Machine-learning estimates, not calculations

{"formula": "Fd-3m ZrW2(100) on P42/nmc HgI2(001)", "xc": "ML-r²SCAN+rVV10", "remark": "this method failed a lab check: work of separation", "work of separation [J/m²]": 2.26}
{"formula": "Fd-3m Fe3O4(100)/Pbcn FeAl3Si2(001) stack", "xc": "ML-r²SCAN+rVV10", "work of separation [J/m²]": 2.43}
{"formula": "P63/mmc Ti3AlC2(0001)/Pnma SrCaSn(100) stack", "xc": "ML-r²SCAN+rVV10", "remark": "this method failed a lab check: work of separation", "work of separation [J/m²]": 1.53}
{"formula": "C2/m CuAl(001) on Pm-3m BaSnO3(100)", "xc": "ML-r²SCAN+rVV10", "remark": "this method failed a lab check: work of separation", "work of separation [J/m²]": 2.59}
{"formula": "Pm-3m NbO(100)/Fm-3m TaN(100) stack", "xc": "ML-r²SCAN+rVV10", "work of separation [J/m²]": 4.69}
{"formula": "Fm-3m Ag(110) on P42/mnm TaO2(100)", "xc": "ML-r²SCAN+rVV10", "work of separation [J/m²]": 0.64}
{"formula": "P63/mmc Co(10-10) on Pbca ZnSb(100)", "xc": "ML-r²SCAN+rVV10", "remark": "this method failed a lab check: work of separation", "work of separation [J/m²]": 2.18}
{"formula": "P63/mmc Ti2AlC(0001)/P63/mmc Mg(10-11) stack", "xc": "ML-r²SCAN+rVV10", "work of separation [J/m²]": 2.62}